Surrogate-model predictions

## P63/mmc Zn(0001) on P-421m BaS3(001)
ML-estimated r²SCAN+rVV10 results
remark: this method failed a lab check: work of separation
interfacial work of separation: 0.6 J/m^2

## Ba2ZrS4(001) with a BeS(110) overlayer
ML-estimated r²SCAN+rVV10 results
interfacial work of separation: 0.71 J/m^2

## Cu2ZnGeTe4(001) with a Ti3AlC(100) overlayer
ML-estimated r²SCAN+rVV10 results
remark: this method failed a lab check: work of separation
interfacial work of separation: 2.4 J/m^2

## YB4(100) with an Ir4Si5(001) overlayer
ML-estimated r²SCAN+rVV10 results
interfacial work of separation: 2.92 J/m^2

## Sr3BiN(110) with a NiAl(110) overlayer
ML-estimated r²SCAN+rVV10 results
remark: this method failed a lab check: work of separation
interfacial work of separation: 1.01 J/m^2

## SrO2(001) with an Y2Ge2O7(001) overlayer
ML-estimated r²SCAN+rVV10 results
interfacial work of separation: 0.77 J/m^2

## I-42d CuInS2(110) on Pnma GdAlO3(001)
ML-estimated r²SCAN+rVV10 results
interfacial work of separation: 1.4 J/m^2

## Cmcm CaTi2O4(001) on I4/mmm TiH2(101)
ML-estimated r²SCAN+rVV10 results
interfacial work of separation: 1.6 J/m^2

## C2/m Pt3Si(110) on Fd-3m LaRh2(111)
ML-estimated r²SCAN+rVV10 results
interfacial work of separation: 3.48 J/m^2

## Fm-3m CaO(100) on I-4 Cu2ZnSnS4(001)
ML-estimated r²SCAN+rVV10 results
interfacial work of separation: 0.96 J/m^2

## P4/mmm FeNi(001) on R-3m MoB2(10-11)
ML-estimated r²SCAN+rVV10 results
interfacial work of separation: 5.3 J/m^2

## Cmcm Hf3AlN(010) on P-6m2 WC(10-11)
ML-estimated r²SCAN+rVV10 results
interfacial work of separation: 4.31 J/m^2

## Ti2Se(100) with a Ni2Si(100) overlayer
ML-estimated r²SCAN+rVV10 results
interfacial work of separation: 3.71 J/m^2

## AlInAs2(112) [zincblende (110)] with a Nb3Pt(110) overlayer
ML-estimated r²SCAN+rVV10 results
remark: this method failed a lab check: work of separation
interfacial work of separation: 2.81 J/m^2

## Pd(111) with a SrSn2As2(0001) overlayer
ML-estimated r²SCAN+rVV10 results
interfacial work of separation: 2.25 J/m^2

## Cr2O3(01-12) with a Na2Se(111) overlayer
ML-estimated r²SCAN+rVV10 results
interfacial work of separation: 0.68 J/m^2